Q: What does ML-r²SCAN give for SiYO$_x$N$_y$ glass (Si:Y = 68:32, O:N = 73:27) (remark: a learned potential made the glass)?
A: The formation energy per atom is -2.6 eV/atom.

Q: What does ML-r2SCAN+rVV10 give for CaSrCs$_2$I$_6$ (Fm-3m)?
A: The estimated energy band gap is 4.4 eV.

Q: What does ML-HSE06 give for F on Se's site in RuPSe (P21/c) (remark: further charges may be stable)?
A: The charge-state transition level (0/-) referenced to the VBM is 0.6 eV.

Q: What does an ML model of the study of adsorption in HSE06 (starting from r2SCAN's structures) give for a Zr$_2$UN$_3$(0 1 2) slab (Pnma)?
A: The E$_{ads}$(O) from HSE06 is -2.3 eV.

Q: What does ML-r2SCAN on a learned potential's paths give for vacancy-mediated strontium self-diffusion in Ni$_2$SrP$_2$ (I4/mmm) (path: the easiest)?
A: The diffusion energy barrier is 2.0 eV.

Task: estimate the ML-r²SCAN result for Ir/Ag site exchange in Zn$_4$AgIrLa$_2$ (Amm2) (charge: 0).
Answer: site-exchange energy for two neighboring atoms 0.3 eV

Q: What does ML-HSE06 give for a BaLi$_3$Sb$_2$(1 0 -1) slab (C2/m) (from the bulk band edges)?
A: The IP is 3.6 eV.

Q: What does ML-r2SCAN+rVV10 give for SnNa$_2$Cs$_3$P$_3$ (P2$_1$/c) (temperature: 300)?
A: The direction-averaged phonon thermal conductivity of the isotopically pure crystal at 300 K from the Boltzmann transport equation with r2SCAN is 0.6 W m-1 K-1.

Task: estimate the ML-r²SCAN result for BaSnV$_2$O$_8$ (C2/m) (remark: without LO-TO splitting).
Answer: highest optical phonon frequency at Γ 969 cm^-1

Task: estimate the ML-r²SCAN result for GeIn$_2$Cu$_6$ (P6/mmm).
Answer: plasma frequency 6.6 eV

Q: What does ML-HSE06 with spin-orbit coupling where it matters, averaged at 300 K give for ThKCsSeS$_2$ (P-1) (carriers: both)?
A: The average effective mass of holes with the HSE06 hybrid functional is 2.5 m₀.

Task: estimate the ML-r2SCAN+rVV10 with HSE06 band edges result for a film of cubic CoSi$_2$(110) on orthorhombic Sc$_2$Te$_3$(001) (remark: this method failed a lab check).
Answer: n-type Schottky barrier 0.2 eV

Q: What does ML-r2SCAN+rVV10 with HSE06 band edges give for interstitial H in Ag2Al2Te3S (C2) (in the growth that favours it most) (remark: further charges may be stable)?
A: The formation energy with the Fermi level at midgap is 1.6 eV.

Q: What does ML-r²SCAN give for Sc7Fe6 (R-3m)?
A: The estimated energy band gap is 0.0 eV.

Q: What does ML-r²SCAN give for the Ta$_5$Si$_3$/AlN(000-1) contact?
A: The interfacial energy is 2.8 J m⁻².

Task: estimate the ML-r2SCAN and r2SCAN+rVV10 result for Y4SnGeTe4Se4 (Pm).
Answer: total (electronic + ionic) dielectric constant 25

Q: What does ML-r²SCAN give for a Ru$_2$V$_2$Zr(1 0 3) slab (I4/mmm)?
A: The work function φ is 4.0 eV.

Q: What does ML-r²SCAN give for the NiAl/Si(001) contact?
A: The interfacial energy is 1.1 J m⁻².

Q: What does ML-r2SCAN+rVV10 give for PaCsAs$_2$ (R-3m)?
A: The m$_h$ is 1.3 m₀.

Q: What does ML-r2SCAN+U give for CeB2O4F (Pbca)?
A: The formation energy is -3.3 eV/atom.

Q: What does ML-r2SCAN with hybrid band edges give for the a-Si$_{0.5}$Tm$_{0.5}$O$_{1.27}$N$_{0.32}$/GaN heterojunction (remark: a learned potential made the glass; this method failed a lab check; 4f levels left out)?
A: The electron injection barrier is 2.4 eV.

Task: estimate the ML-HSE06 result for amorphous Ge5Si6S89 (remark: a learned potential made the glass).
Answer: estimated E$_g$ excluding tail states 3.3 eV

Task: estimate the ML-HSE06 result for a GaTbO$_3$(0 0 1) slab (Pnma) (from the bulk band edges) (remark: 4f levels left out).
Answer: IP 7.1 eV

Q: What does ML-r²SCAN give for the TaS$_2$/6H-SiC(0001) contact?
A: The interfacial energy is 1.4 J m⁻².